ML-r2SCAN+rVV10 predicts that InSbTe2 in P21/m has an elastic constant C66 of 18.9 GPa.
ML-r2SCAN gives BaAs₅AuP₂ in P4/mmm an elastic constant C12 of 41 GPa.
ML-r2SCAN predicts that Zr₃Ta₃Ru₂O in P222₁ has a DOS at the Fermi level of 0.631 per eV per atom.
ML-r2SCAN shifted to the HSE06 gap predicts that Sr₃Zn₃Te₂O₁₂ in I-4m2 has a photovoltaic efficiency limit of a 0.5 μm film from direct optical transitions of 0.2 %.
ML-r2SCAN gives a neutral O vacancy in Y2Ir2O7 in P1 (O-rich) a ΔEf without atomic relaxation of 4.22 eV.
ML-r2SCAN+rVV10 gives Mg(0001) on WSi2(001) (molybdenum disilicide structure) (remark: this method failed a lab check) a θc of 0 °.
ML-r2SCAN gives ScPdGe₂Al in I-4m2 an elastic constant C44 of 32.5 GPa.
ML-r2SCAN with HSE06 band edges gives Cl on O's site in Sr2TiO4 in I4/mmm (remark: further charges may be stable) a trap depth Ec − Et (1+/0) of 0.00 eV.
ML-r2SCAN+rVV10 gives PbSe₂ in P-3m1 a wavelength of the dip in reflectivity of 561 nm.
ML-r2SCAN shifted to the HSE06 gap with spin–orbit coupling gives Cs₃TlI₄ in I4/mmm an Abbe number (νd) of 12.6.
ML-r2SCAN predicts that Ta₄AuAlN₂ in C2/m has a reflectivity at 633 nm of 55.2 %.
ML-r2SCAN gives RhRuNbO₆ in P-31c a spin polarization of the current of -95 %.